Neural-network predictions (not simulated directly)

WB on 6H-SiC(0001) by ML-r2SCAN with HSE06 band edges (remark: this method failed a lab check) → electron Schottky barrier 1.09 eV
AuGa on Ga₂AsSb(001) by ML-r2SCAN with HSE06 band edges (remark: this method failed a lab check) → electron Schottky barrier 0.24 eV
Ta5Si3 on O-terminated diamond(111) by ML-r2SCAN with HSE06 band edges (remark: this method failed a lab check) → electron Schottky barrier 3.29 eV
ErPt₂ on 6H-SiC(0001̄) by ML-r2SCAN with HSE06 band edges (remark: this method failed a lab check; 4f levels left out) → electron Schottky barrier 0.88 eV